Surrogate-model predictions

* HfZrO4 (Pc), Mg on Hf's site next to Si on Zr's site, an ordered alloy: ML-predicted HSE06 (remark: shallow levels aren't counted) (0/−2) level relative to the valence band maximum 1.46 eV
* polar orthorhombic HfO2, gold interstitial migration, q = +1: surrogate r²SCAN migration barrier 1.28 eV
* 4H-SiC, vacancy-mediated vanadium diffusion on the carbon sublattice, q = 0: ML-r²SCAN migration barrier 4.57 eV
* argutite (GeO2), calcium atom occupying a germanium lattice site complexed with a boron atom occupying a germanium lattice site (CaGe–BGe): surrogate HSE06 pair binding energy for neutral defects (positive means attraction) 1.62 eV
* bixbyite In2O3 (Ia-3), Ag on In's site next to interstitial F: surrogate HSE06 (remark: shallow levels aren't counted) (0/−1) level relative to the valence band maximum 0.99 eV
* alpha-Al2O3 (R-3c), La on Al's site next to interstitial Cr: surrogate HSE06 (remark: shallow levels aren't counted) (+4/+3) level relative to the valence band maximum 0.02 eV
* InGaZnO4 (P2/m, No. 10), interstitial sodium complexed with an arsenic atom occupying an oxygen lattice site (Na_{i}–As_{O}), ordered arrangement of the alloy atoms: ML-HSE06 (remark: shallow levels aren't counted) (+4/+2) level relative to the valence band maximum 0.85 eV
* monoclinic ZrO2 (P21/c), La on Zr's site next to Re on Zr's site: ML-estimated HSE06 pair binding energy for (La_{Zr}–Re_{Zr})′′′ formed from La_{Zr}′ + Re_{Zr}′′ (positive means attraction) -0.08 eV
* 2H-MoS2, rhenium atom occupying a molybdenum lattice site complexed with a rhenium atom occupying a molybdenum lattice site (ReMo–ReMo): estimated HSE06 pair binding energy for (Re_{Mo}–Re_{Mo})^{•} formed from Re_{Mo}^{×} + Re_{Mo}^{•} (positive means attraction) 0.03 eV
* zinc-blende SiGe (F-43m, No. 216), germanium-site vacancy complexed with a selenium atom occupying a silicon lattice site (VGe–SeSi), ordered arrangement of the alloy atoms: ML-estimated HSE06 (remark: shallow levels aren't counted) (+1/0) level relative to the valence band maximum 0.14 eV
* anatase TiO2, interstitial nitrogen complexed with a nitrogen atom occupying an oxygen lattice site (N_{i}–N_{O}): estimated HSE06 (remark: shallow levels aren't counted) (+6/+4) level relative to the valence band maximum 1.67 eV
* zinc-blende GaP, interstitial copper complexed with a magnesium atom occupying a gallium lattice site (Cu_{i}–Mg_{Ga}): ML-HSE06 pair binding energy for Fermi level in the middle of the gap (positive means attraction) 0.61 eV